Fm-3m Co2FeAl(100) on top of Fm-3m calcium telluride (100) was studied in ML-r²SCAN+rVV10 (remark: this method failed a lab check), where its interfacial work of separation equals 1.33 J m⁻².

Within ML-r²SCAN+rVV10, P212121 KAs(001) on top of R-3m Bi2Te2S(0001), lattice match 2 (remark: this method failed a lab check) is found to have an interfacial work of separation of 0.32 J m⁻².

Fm-3m CaS(100) on P42/m La2Pd2O5(110) was studied in ML-r²SCAN+rVV10 (remark: this method failed a lab check), where its interfacial work of separation equals 0.96 J m⁻².

Fm-3m scandium antimonide (100) on top of P4/nmm barium hydride chloride (001) was studied in ML-r²SCAN+rVV10 (remark: this method failed a lab check), where its interfacial work of separation equals 0.45 J m⁻².

R-3m Sr3P2O8(01-12) on P42/mnm SnO2(100) was studied in ML-r²SCAN+rVV10 (remark: this method failed a lab check), where its interfacial work of separation equals 1.00 J m⁻².

I4/m Ti4O5(001) on top of P42/mnm magnesium antimonate (101) was studied in ML-r²SCAN+rVV10 (remark: this method failed a lab check), where its interfacial work of separation equals 3.22 J m⁻².

Within ML-r²SCAN+rVV10, Fm-3m zirconium nitride (100) on top of Fm-3m zirconia(111) (remark: this method failed a lab check) is found to have an interfacial work of separation of 1.48 J m⁻².

P63/mmc Ti2InN(0001) on top of Pm-3m YPt3(111) was studied in ML-r²SCAN+rVV10 (remark: this method failed a lab check), where its interfacial work of separation equals 4.86 J m⁻².

Within ML-r²SCAN+rVV10, P63mc beryllium oxide (11-20) on top of Pnnm osmium diantimonide (010) (remark: this method failed a lab check) is found to have an interfacial work of separation of 0.27 J m⁻².

Within ML-r²SCAN+rVV10, P4/mmm CuAu(001) on top of Fm-3m xenon(111) (remark: this method failed a lab check) is found to have an interfacial work of separation of 0.24 J m⁻².

C2/c vanadium tetrasulfide (010) on top of P63/mmc molybdenum ditelluride (0001) was studied in ML-r²SCAN+rVV10 (remark: this method failed a lab check), where its interfacial work of separation equals 0.25 J m⁻².

Within ML-r²SCAN+rVV10, Pnma nickel monosilicide (111) on top of Fddd BaAu2P4(001) (remark: this method failed a lab check) is found to have an interfacial work of separation of 2.24 J m⁻².

Within ML-r²SCAN+rVV10, P63/mmc zirconium(10-11) on top of Pnnm AgSe2(010) (remark: this method failed a lab check) is found to have an interfacial work of separation of 4.28 J m⁻².

Within ML-r²SCAN+rVV10, F-43m gallium antimonide (110) on top of P63/mmc hafnium(10-11) (remark: this method failed a lab check) is found to have an interfacial work of separation of 2.48 J m⁻².

Within ML-r²SCAN+rVV10, Pm-3m scandium trialuminide (100) on top of R3m indium monoselenide (0001) (remark: this method failed a lab check) is found to have an interfacial work of separation of 0.70 J m⁻².

Within ML-r²SCAN+rVV10, Pnma cesium sulfide (100) on top of Cmc21 strontium pyroniobate (010) (remark: this method failed a lab check) is found to have an interfacial work of separation of 0.43 J m⁻².

Cmc21 Zn2PN3(100) on top of R3m germanium telluride (11-20) was studied in ML-r²SCAN+rVV10 (remark: this method failed a lab check), where its interfacial work of separation equals 0.65 J m⁻².

Within ML-r²SCAN+rVV10, Fm-3m vanadium nitride (100) on top of Pnma Zn2Si(001) (remark: this method failed a lab check) is found to have an interfacial work of separation of 1.17 J m⁻².

Within ML-r²SCAN+rVV10, Pm-3m YZn(110) on Cccm SrGa2Te4(010) (remark: this method failed a lab check) is found to have an interfacial work of separation of 1.19 J m⁻².

Within ML-r²SCAN+rVV10, P41212 Ti5Si4(101) on top of P212121 germanium difluoride (011) (remark: this method failed a lab check) is found to have an interfacial work of separation of 1.91 J m⁻².

Within ML-r²SCAN+rVV10, P21/m hafnium tritelluride (001) on top of Pa-3 ruthenium disulfide (100) (remark: this method failed a lab check) is found to have an interfacial work of separation of 0.60 J m⁻².

P42/mnm germanium dioxide (101) on top of Fm-3m Co2MnGa(100) was studied in ML-r²SCAN+rVV10 (remark: this method failed a lab check), where its interfacial work of separation equals 3.23 J m⁻².

Within ML-r²SCAN+rVV10, Pnma TiSi(001) on Pbam Ca2SnO4(101) (remark: this method failed a lab check) is found to have an interfacial work of separation of 1.69 J m⁻².

Within ML-r²SCAN+rVV10, P4/mmm BaNb7O9(001) on top of Pnma rubidium tetrachlorozincate (001) (remark: this method failed a lab check) is found to have an interfacial work of separation of 0.48 J m⁻².

P6/mmm YCu5(10-10) on top of P63mc gallium nitride (11-20) was studied in ML-r²SCAN+rVV10 (remark: this method failed a lab check), where its interfacial work of separation equals 2.38 J m⁻².

Within ML-r²SCAN+rVV10, Cc Cu2SiSe3(010) on top of Pnma AlO2H(100) (remark: this method failed a lab check) is found to have an interfacial work of separation of 0.43 J m⁻².

Within ML-r²SCAN+rVV10, P6/mmm BaAg5(11-21) on P-43m Cu3TaS4(110) (remark: this method failed a lab check) is found to have an interfacial work of separation of 1.08 J m⁻².

Within ML-r²SCAN+rVV10, Im-3m niobium(110) on top of P4/mbm yttrium tetraboride (001) (remark: this method failed a lab check) is found to have an interfacial work of separation of 4.81 J m⁻².

Fm-3m gold(111) on top of P21/c barium orthotitanate (10-1) was studied in ML-r²SCAN+rVV10 (remark: this method failed a lab check), where its interfacial work of separation equals 0.77 J m⁻².

P63/mmc SrIn2P2(0001) on top of P63/mmc terbium(10-10) was studied in ML-r²SCAN+rVV10 (remark: this method failed a lab check), where its interfacial work of separation equals 2.85 J m⁻².

Within ML-r²SCAN+rVV10, P4/mmm MnPt(101) on Fm-3m Cs2SnCl6(111) (remark: this method failed a lab check) is found to have an interfacial work of separation of 0.58 J m⁻².

P4/nmm SnO(001) on Pm-3m RuAl(100) was studied in ML-r²SCAN+rVV10 (remark: this method failed a lab check), where its interfacial work of separation equals 2.92 J m⁻².